A fitted model's guesses for known or invented materials (not calculations):

a two-layer GaCuP₂S₆ slab was studied in ML-r²SCAN+rVV10 (remark: this method failed a lab check), where its work of separation W_sep equals 0.27 J/m^2.